# Learned estimates of DFT results for real and hypothetical materials

Compound, Symmetry, Case, Method, Remark, Result
amorphous Zn2Sm2O5 on 4H-SiC, -, -, ML-r2SCAN with hybrid band edges, a learned potential made the glass; this method failed a lab check; 4f levels left out, conduction band offset (insulator relative to the semiconductor) -0.89 eV
Bi3GdO4Cl4, "Pmm2, #25", -, ML-r2SCAN+U, -, incompressibility 56 GPa
HfCrZr, "P3m1, #156", -, ML-DFT (r2SCAN), -, plasma frequency 2.59 eV
"ZnS1−xTex (x = 0.5)/GaAs heterojunction, coherently strained to (001)-oriented GaAs", -, -, ML-HSE06 with spin–orbit coupling, this method failed a lab check, barrier height for electrons going from the first layer to the second layer -0.48 eV
TiTa3Si2, Fmm2, (111) surface, ML-RPBE, -, energy of sulfur adsorption with the revised Perdew–Burke–Ernzerhof (RPBE) functional -2.89 eV
AlInCu2S4 (100) surface, "I-4, #82", from the bulk band edges, ML-r2SCAN+rVV10, -, ionization potential 5.52 eV
amorphous Na52N23Y15Zr10 oxynitride with 50% N, -, -, ML-DFT (r2SCAN), a learned potential made the glass, εs 12.2
tetragonal SnBaF4, -, "H_{i} center, under the most favorable growth conditions for the defect", ML-r2SCAN+rVV10 with HSE06 band edges, further charges may be stable, E_form (EF at midgap) 1.39 eV
monolayer Bi2Te3/PdTe2, -, -, ML-r2SCAN+rVV10, -, work of separation without relaxation 0.30 J/m2
Y7AcCa4O16, "Pmma, #51", -, ML-DFT (r2SCAN), -, average linear thermal expansion coefficient at room temperature 9.5 10⁻⁶/K
monolayer WSSe (Se side down) on Nb2CS2, -, -, ML-r2SCAN+rVV10 with HSE06 band edges, this method failed a lab check, n-type barrier height 1.97 eV
KCuY3O6, "R3, #146", -, ML-DFT (r2SCAN), -, ε(0) 16.9